CaGeWO₆ in Pna2₁ / ML-r2SCAN / mean lattice thermal conductivity with one isotope of each element at 300 K by the Boltzmann equation in r2SCAN: 5.8 W/(m K)
Ag₆Pt₅Cu in Immm / ML-r2SCAN / predicted band gap: 0.00 eV
amorphous Al₂O₃–SiO₂–Ta₂O₅ (50.8 mol% Al₂O₃, 36.1 mol% SiO₂, 13.1 mol% Ta₂O₅) / ML-r2SCAN (remark: a learned potential made the glass) / static dielectric constant: 8.3
ZrFe₂Sc₉ in P4/mmm / ML-r2SCAN / predicted band gap: 0.00 eV
CuGa₂/AlGaSb₂ (110) Schottky junction / ML-r2SCAN / interface energy: 0.68 J/m²
HgNa₂GeO₄ in I-4 / ML-HSE06 / predicted band gap: 2.76 eV
AuSb2 on Si(110) / ML-r2SCAN with HSE06 band edges (remark: this method failed a lab check) / electron barrier: 0.66 eV
Pt₄ZrSr₅O₁₅ in R-3m / ML-r2SCAN / hole mass: 2.69 m_e
Ti₃Mg₁₀Si₂O₂₀ in P4₃22 / ML-r2SCAN / predicted band gap: 3.86 eV
SnIn electrode on amorphous HfO₂ / ML-r2SCAN (remark: a learned potential made the glass) / unrelaxed work of separation: 0.45 J/m²
TiY₂N₂ in Pbcm, neutral nitrogen vacancy (VN), N-rich conditions / ML-r2SCAN / formation energy: 4.46 eV
film of trigonal Er₂O₂Se (0001) on rhombohedral La₄Ti₃O₁₂ (01-12) / ML-r2SCAN+rVV10 with HSE06 band edges (remark: 4f levels left out) / valence offset (film less substrate): 2.27 eV